Rough figures, taken from calculations and perturbed at random

## wurtzite AlN (P63mc), complex of one Ga atom in place of a host Al atom and N at an interstitial site at nearest-neighbour separation
approximate HSE06 results
fixed-charge binding energy for Ga_Al(0) + N_i(-1) → Ga_Al–N_i(-1): -0.26 eV

## HfZrO4 (Pc), substitutional Sr on the Hf site as a nearest neighbour of a single La atom replacing Hf, an ordered alloy
approximate HSE06 results
neutral complex dissociation energy: 0.35 eV

## 4H-SiC (P63mc), Mg on Si's site next to interstitial H
approximate HSE06 results
ε(+1/0) measured down from the conduction band edge: 3.35 eV

## β-Si3N4, P_Si substitutional defect and one Ge atom in place of a host Si atom side by side
approximate HSE06 results
(+1/-1) level measured from the valence band maximum: 3.86 eV

## MgO (Fm-3m), vacancy-assisted Cu on Mg sites (with V_Mg) in charge state -2, rock-salt, unpaired electrons: 1
approximate r2SCAN results
remark: The lowest form has the vacancy as far from the guest as the definition allows, so they may repel, and be kept together only by the definition
migration barrier (in all three dimensions): 2.17 eV

## baddeleyite-type HfO2, 1NN complex of a single O interstitial with W occupying one Hf site
approximate HSE06 results
remark: W_Hf–O_i(+2) is lower with its parts further apart
+3/+2 charge-state transition energy above the VBM: 0.24 eV

## ZrO2, interstitial Ca with charge +2, monoclinic
approximate r2SCAN results
migration barrier (within the (-1 0 2) plane): 2.27 eV

## diamond cubic Si (Fd-3m), Au_Si-B_Si complex
approximate HSE06 results
binding energy of the 0 complex: 0.21 eV

## cubic BAs (F-43m), nearest-neighbour pair of a single Be atom replacing B and C substituting for As
approximate HSE06 results
binding energy evaluated at the conduction band's bottom: -0.14 eV

## GeO2 (P42/mnm), Co migration by the interstitial mechanism, rutile, charge +3
approximate HSE06 results
remark: At the highest saddle the closed shell isn't the lowest electronic state; If the spin changes on the way, to 4 unpaired electrons, the barrier in r2SCAN in the smaller cell could be as low as 1.75 eV; If the spin changes on the way, to 2 unpaired electrons, the barrier in r2SCAN could be as low as 1.59 eV; If the spin changes on the way, to 2 unpaired electrons, the barrier in HSE06 could be as low as 1.46 eV
rate-limiting migration barrier (along [1 -1 0]): 2.3 eV

## zinc-blende InP (F-43m), Be_In-V_In pair
approximate HSE06 results
remark: Be_In–v_In(0) can rearrange into a lower defect; the host may rearrange around Be_In–v_In(0); Be_In–v_In can rearrange into a lower defect
location of ε(0/-3) above the valence band edge: 0.92 eV

## wurtzite GaN, first-neighbour pair formed by Al on the Ga sublattice and Mg occupying one Ga site
approximate HSE06 results
Fermi-level-dependent binding energy at mid-gap: -0.03 eV

## hafnon, HfSiO4, H at an interstitial site paired with an extra H atom between lattice sites at nearest-neighbour distance
approximate HSE06 results
charge-conserving binding energy for H_i(-1) + H_i(+1) → H_i–H_i(0): 1.19 eV

## wurtzite ZnO, Zn-site Ti with an adjacent Zn vacancy, q = 0
approximate r2SCAN results
migration barrier (within the (0 0 1) plane): 1.23 eV

## orthorhombic Si2N2O, Ag atom at an interstitial site, q = +1
approximate r2SCAN results
diffusion barrier (along [0 0 1]): 0.66 eV

## germanium, Al at a Ge site paired with a H interstitial
approximate HSE06 results
charge-conserving binding energy for Al_Ge(-1) + H_i(+1) → Al_Ge–H_i(0): 0.6 eV